Surrogate-model predictions

Q: What does ML-estimated r2SCAN+rVV10 give for Im-3m Cr(111) on P42/nmc ZrO2(100) (remark: this method failed a lab check: work of separation)?
A: The work of separation is 2.23 J/m².

Task: estimate the ML-estimated r2SCAN+rVV10 result for a NbB$_2$(0001) (P6/mmm)/PtIn$_2$(111) (Fm-3m) stack.
Answer: work of separation 2.97 J/m²